Output of a DFT surrogate for known or invented materials (not calculations)

Within ML-r2SCAN+U, K2Sr3P2O8(OH)2 in #12 (calculated at 300 K) is found to have a lattice thermal conductivity along the c axis of 1.36 W m-1 K-1.

Within ML-r2SCAN, BiYO4 in #13 (calculated at 300 K) is found to have a lattice thermal conductivity along the c axis of 4.3 W m-1 K-1.

Y6CrSi2S14 in #1 (calculated at 300 K) was studied in ML-r2SCAN, where its lattice thermal conductivity along the c axis equals 1.70 W m-1 K-1.

Within ML-r2SCAN, CuRuO3 in #12 (calculated at 300 K) is found to have a lattice thermal conductivity along the c axis of 16.1 W m-1 K-1.

Ga2Te3 in #44 (calculated at 300 K) was studied in ML-r2SCAN+rVV10, where its lattice thermal conductivity along the c axis equals 2.67 W m-1 K-1.

Within ML-r2SCAN, Sr3OTe2 in #9 (calculated at 300 K) is found to have a lattice thermal conductivity along the c axis of 1.29 W m-1 K-1.

RbC4O2N2H3S in #12 (calculated at 300 K) was studied in ML-r2SCAN, where its lattice thermal conductivity along the c axis equals 0.86 W m-1 K-1.

Cs3Rb3Li8Ru6O16 in #12 (calculated at 300 K) was studied in ML-r2SCAN, where its lattice thermal conductivity along the c axis equals 1.18 W m-1 K-1.

Within ML-r2SCAN, CuRuWO6 in #123 (calculated at 300 K) is found to have a lattice thermal conductivity along the c axis of 5.7 W m-1 K-1.

La3Si4O9F3 in #189 (calculated at 300 K) was studied in ML-r2SCAN, where its lattice thermal conductivity along the c axis equals 2.65 W m-1 K-1.

Ca2Ga3O8 in #2 (calculated at 300 K) was studied in ML-r2SCAN+U, where its lattice thermal conductivity along the c axis equals 5.1 W m-1 K-1.

Ag2ZnGeTe3S in #4 (calculated at 300 K) was studied in ML-r2SCAN+rVV10, where its lattice thermal conductivity along the c axis equals 0.60 W m-1 K-1.

Ag2ZnGeTe4 in #121 (calculated at 300 K) was studied in ML-r2SCAN, where its lattice thermal conductivity along the c axis equals 1.05 W m-1 K-1.

Li2CaSiO4 in #121 (calculated at 300 K) was studied in ML-r2SCAN, where its lattice thermal conductivity along the c axis equals 7.1 W m-1 K-1.

Hg(NO3)2 in #68 (calculated at 300 K) was studied in ML-r2SCAN, where its lattice thermal conductivity along the c axis equals 1.11 W m-1 K-1.

BiMnGaO6 in #163 (calculated at 300 K) was studied in ML-r2SCAN+U, where its lattice thermal conductivity along the c axis equals 10.6 W m-1 K-1.